ML estimates for materials that may not exist.

We ran ML-DFT (r2SCAN) on Sc2Ta2Os3Ga (R-3m) and found that its shear modulus G is 88 GPa.